Estimated by a model fitted to DFT

formula	theory	remark	result
BeO (11−20) (wurtzite structure) covered by Pt (001)	surrogate r2SCAN+rVV10	this method failed a lab check: a work of adhesion's change between two substrates	separation work 0.82 J/m^2
cubic RuAl (100)/cubic LuRh2 (110) junction	surrogate r2SCAN+rVV10	-	ideal work of separation (W_sep) 4.47 J/m^2
tetragonal ZnGeAs2 (110)/trigonal Hf2N2S (0001) junction	surrogate r2SCAN+rVV10	-	ideal work of separation (W_sep) 0.65 J/m^2
W5Si3-type V5Si3 (100)/hexagonal NbN (10-10) junction	surrogate r2SCAN+rVV10	-	ideal work of separation (W_sep) 3.87 J/m^2